Hf3Sc3Cr2Au2 (space group P63/mmc) | ML-DFT-r2SCAN | K: 97 GPa
Pt7Ru2Al8Sr2 (space group No. 225) | ML-DFT-r2SCAN | K: 139 GPa
KGeBrF2 (space group No. 11) | ML-r2SCAN+rVV10 | K: 17 GPa
Ba3ZnFe2Ta2O12 (space group P21/m) | ML-r2SCAN+U | K: 151 GPa
Bi4Ba (space group No. 12) | ML-DFT-r2SCAN | K: 32 GPa
Eu8Ga32CuSi16Ir7 (space group No. 51) | ML-DFT-r2SCAN | K: 95 GPa
Ru5Ni4Sc (space group No. 123) | ML-DFT-r2SCAN | K: 229 GPa
Sm2BaSe4 (space group No. 62) | ML-r2SCAN+rVV10 | K: 53 GPa
RhRuMnSi (space group No. 216) | ML-DFT-r2SCAN | K: 239 GPa
Cr2CaS4 (space group No. 74) | ML-DFT-r2SCAN | K: 74 GPa
ScY2CaAs4 (space group No. 10) | ML-DFT-r2SCAN | K: 73 GPa
TaCo4Rh (space group F-43m) | ML-DFT-r2SCAN | K: 232 GPa
Mo2RaSrO8 (space group No. 164) | ML-DFT-r2SCAN | K: 44 GPa
Bi2Cl5B (space group No. 10) | ML-DFT-r2SCAN | K: 13 GPa
Fe8TiZr9Hf2 (space group No. 164) | ML-DFT-r2SCAN | K: 115 GPa
Au3InAl2Zr3Mg3 (space group No. 47) | ML-DFT-r2SCAN | K: 105 GPa